Neither calculated nor measured, every value below is a machine-learned model's estimate of what the named method would find. Some random noise has been added.

Turning to the ScNiSi/Si(111) heterointerface hosting the vanadium interstitial (remark: an idealized interface), the surrogate r2SCAN dopant segregation energy amounts to about -1.3 eV.
Property: bulk-to-interface segregation energy; system: the Ag_i defect located at the SiGe(001)/ScGe boundary (remark: an idealized interface); surrogate r2SCAN value: -1.3 eV.
The table lists the surrogate r2SCAN solute segregation energy (energy with the dopant at its preferred interface site less that with it in the semiconductor) for interstitial Ru located at the Si(001)/NiSb boundary (remark: an idealized interface) as -2.6 eV.
For reference, the surrogate r2SCAN bulk-to-interface segregation energy for one B atom in place of a host Si atom at the plane of contact between CaSi and Si(110) (remark: an idealized interface) is -0.6 eV.
At the surrogate r2SCAN level, the bulk-to-interface transfer energy (dopant energy at the best interface site minus that in the semiconductor) for amorphous Ta0.9Nb0.1O2.5 on Si(001) with interstitial Co at the interface (remark: an idealized interface; a learned potential made the glass) is -0.4 eV.
The surrogate r2SCAN prediction for the segregation energy of an interface between amorphous Ga0.9Al0.1O1.5 and Si(001) containing Se occupying one Si site (remark: an idealized interface; a learned potential made the glass) is -1.54 eV.
For the SrGe/Si(110) interface with a single Co interstitial (remark: an idealized interface), we find the surrogate r2SCAN best-site segregation energy (interface minus semiconductor interior) to be -2.0 eV.
The surrogate r2SCAN data give the segregation energy per atom (most stable interface position minus a position inside the semiconductor) for Sn on a host lattice site where Ti2In5 (relaxed from COD 7222709) meets Si(001) (remark: an idealized interface) as -0.9 eV.
The surrogate r2SCAN number for the bulk-to-interface segregation energy of the C-on-Si substitution at the interface between YCu5 (relaxed from COD 2106139) and Si(001) (remark: an idealized interface) is -0.6 eV.
Going by surrogate r2SCAN, the energy of segregation (dopant at the optimal interface site minus dopant in the semiconductor) for Bi on the Si sublattice at the boundary between Si(111) and a film of La (remark: an idealized interface) should be -0.4 eV.
Within surrogate r2SCAN, the interfacial segregation energy (energy at the preferred interface site, taking the semiconductor interior as zero) for C occupying one Ge site sitting between the Ti (hcp) film and the Ge(001) surface (remark: an idealized interface) comes to about -3.0 eV.
